Compound; Symmetry; System; Method; Remark; Result
La0.5Y0.5ScO3–Ba0.5Ca0.5TiO3 heterointerface, (001) orientation, at the in-plane lattice constant of NdGaO3; -; -; an ML model of a dielectric-dependent hybrid with spin–orbit coupling; this method failed a lab check; conduction-band offset (Ba0.5Ca0.5TiO3 minus La0.5Y0.5ScO3) -2.9 eV
Sn2MgCaN4; R-3m; (10-110) face, from the bulk band edges; ML-r2SCAN+rVV10; -; ionization energy 4.5 eV